1. Ca2YPt4Ga3 [P-4m2]: ML-r2SCAN meta-GGA ε″ (interband, 1.25 eV) 27.4
2. Ca5Rh2Ag [I4/mcm]: ML-r2SCAN meta-GGA ε″ (interband, 1.25 eV) 23.5
3. Mg3SrSi2 [P-3m1]: ML-r2SCAN meta-GGA ε″ (interband, 1.25 eV) 3.57
4. LaRhBi2 [P4/nmm]: ML-r2SCAN+rVV10 ε″ (interband, 1.25 eV) 21.1
5. La2Pt [R-3m]: ML-r2SCAN meta-GGA ε″ (interband, 1.25 eV) 27.2
6. ScNi3Ag9 [P-1]: ML-r2SCAN meta-GGA ε″ (interband, 1.25 eV) 25.8
7. Ag2AuGe3 [Fmmm]: ML-r2SCAN meta-GGA ε″ (interband, 1.25 eV) 43.0
8. Co2ZnB6 [Pbam]: ML-r2SCAN meta-GGA ε″ (interband, 1.25 eV) 22.8
9. TaRe [Pm-3m]: ML-r2SCAN meta-GGA ε″ (interband, 1.25 eV) 20.4
10. IrCuGa4 [P4/mmm]: ML-r2SCAN meta-GGA ε″ (interband, 1.25 eV) 24.6
11. Mg2RuRh [P-3]: ML-r2SCAN meta-GGA ε″ (interband, 1.25 eV) 28.4
12. Sr2Zn4Ga3Sn [P-4m2]: ML-r2SCAN meta-GGA ε″ (interband, 1.25 eV) 14.4
13. Ba4PdIn2 [C2/m]: ML-r2SCAN meta-GGA ε″ (interband, 1.25 eV) 19.5
14. La2MnRh [P21/m]: ML-r2SCAN meta-GGA ε″ (interband, 1.25 eV) 29.8
15. Zr2Ag2In [P4/mbm]: ML-r2SCAN meta-GGA ε″ (interband, 1.25 eV) 30.1
16. Co3PtN [Pm-3m]: ML-r2SCAN meta-GGA ε″ (interband, 1.25 eV) 30.6
17. MgIn8Ge2 [C2/m]: ML-r2SCAN meta-GGA ε″ (interband, 1.25 eV) 59.4
18. CrPdAs4 [P2/m]: ML-r2SCAN meta-GGA ε″ (interband, 1.25 eV) 24.2
19. Ti4Ru5Te [P4/mmm]: ML-r2SCAN meta-GGA ε″ (interband, 1.25 eV) 22.3
20. NiGa3Ag2 [C2/m]: ML-r2SCAN meta-GGA ε″ (interband, 1.25 eV) 36.6
21. Ir2TaGa [Fm-3m]: ML-r2SCAN meta-GGA ε″ (interband, 1.25 eV) 14.6
22. ZrGaCu6Sn3S10 [P4/nmm]: ML-r2SCAN meta-GGA ε″ (interband, 1.25 eV) 3.98
23. MgInNi16Pd4Au2 [C2/m]: ML-r2SCAN meta-GGA ε″ (interband, 1.25 eV) 34.5
24. YPd7Au4 [P-1]: ML-r2SCAN meta-GGA ε″ (interband, 1.25 eV) 29.8
25. Ba9Co8Ni3Pd6Pt5 [Pmm2]: ML-r2SCAN meta-GGA ε″ (interband, 1.25 eV) 20.2
26. V2CuGa3 [P-43m]: ML-r2SCAN meta-GGA ε″ (interband, 1.25 eV) 24.6
27. CaYbMgAgGePd2 [P4/mbm]: ML-r2SCAN meta-GGA ε″ (interband, 1.25 eV) 20.9
28. CaIrAg4 [F-43m]: ML-r2SCAN meta-GGA ε″ (interband, 1.25 eV) 32.4
29. Ba2NiRhZn6 [R-3m]: ML-r2SCAN meta-GGA ε″ (interband, 1.25 eV) 16.7
30. Mn13Ge3 [Pm-3m]: ML-r2SCAN meta-GGA ε″ (interband, 1.25 eV) 25.5
31. Sr3InAlZn2 [Imm2]: ML-r2SCAN meta-GGA ε″ (interband, 1.25 eV) 25.8
32. Ta3SnO2 [P6_3/mmc]: ML-r2SCAN meta-GGA ε″ (interband, 1.25 eV) 29.8